Predictions of a model fitted to DFT for possibly hypothetical materials.

compound; symmetry; system; functional; remark; result
rhombohedral NiScO3; R3; -; ML-r²SCAN+U and HSE06; -; static ε_r 16.9
SrY2ZrTi3Pd7; Cmmm; -; ML-r2SCAN; -; intraband plasma frequency 3.43 eV
Sr6MgZn4Sb5; R-3m; -; ML-r²SCAN+rVV10; -; intraband plasma frequency 1.86 eV
orthorhombic AsP; Pnma; -; ML-r2SCAN; -; shear modulus of elasticity 20.3 GPa
orthorhombic ZnSiO3; Pbam; Se replacing Si (Se_Si); ML-r²SCAN with HSE06 band edges; further charges may be stable; (+/0) defect level above the top of the valence band 2.06 eV
tetragonal tetrapalladium sulfide (100) contact on rhombohedral cadmium cyanamide (01-12); -; -; ML-r²SCAN+rVV10 with HSE06 band edges; this method failed a lab check; electron Schottky barrier 2.30 eV
cubic Ir; Fm-3m; single silicon impurity atom; ML-r2SCAN; -; enthalpy of solution from the pure element -0.43 eV
hexagonal BaAg2; P6/mmm; Ag–Ba antisite pair, charge: 0; ML-r2SCAN; -; defect formation energy E_form of a closely spaced antisite pair 3.36 eV
rhombohedral TlAuF6; R-3; (01-12) surface; ML-r²SCAN+U; -; ionization energy 9.33 eV
TlNiB5O10; P21/c; (11-1) surface; ML-r2SCAN; -; ionization energy 6.66 eV
orthorhombic Ga2HfTaN5; Pna2_1; -; ML-r2SCAN; -; compression modulus 189 GPa
hexagonal Gd2Y4S9; P-62m; -; ML-r2SCAN; -; shear modulus of elasticity 38.5 GPa
fcc platinum (100) contact on hexagonal Al5C3N (0001); -; -; ML-r²SCAN+rVV10 with HSE06 band edges; this method failed a lab check; electron Schottky barrier 1.10 eV
amorphous B0.6Nb0.4O1.9 on Si; -; -; ML-r²SCAN with hybrid band edges; "a learned potential made the glass; this method failed a lab check"; electron injection barrier 0.70 eV
tetragonal Sc2ZrAuN; P4/mmm; -; ML-r2SCAN; -; formation energy per atom -1.24 eV atom⁻¹
63.4HfO2·29TiO2·7.5Sc2O3 glass; -; -; ML-r²SCAN+rVV10; a learned potential made the glass; mass per unit volume 7.40 g/cm³
triclinic Mn5V(NS4)6; P1; -; ML-HSE06; -; predicted E_g 0.90 eV
orthorhombic Sc2HgAl; Cmcm; neutral vacant Hg site (Va_Hg), at the Hg-rich extreme; ML-r2SCAN; -; E_form 1.86 eV
tetragonal ordered Cs0.25Li0.75HSe; I4/mmm; -; ML-r²SCAN and r²SCAN+rVV10; -; static ε_r 6.7
rhombohedral Ba2PdZn; R3m; (11-20) surface; an ML model of the study of adsorption in HSE06 (starting from r²SCAN's structures); -; HSE06-calculated hydrogen adsorption energy ΔE_H -0.47 eV
triclinic Ta3VPt2Se8O4; P1; -; ML-HSE06; -; predicted E_g 0.55 eV
VNi2Ga on diamond(001); -; -; ML-r2SCAN; -; interfacial energy 3.75 J m-2
monoclinic KTlRh10S16; P2_1/c; absolute temperature 300 K; ML-r2SCAN; -; isotopically pure lattice thermal conductivity 1.97 W/m·K
trigonal Ba3SrOs2O9; P-3m1; -; ML-r2SCAN; -; shear modulus of elasticity 64 GPa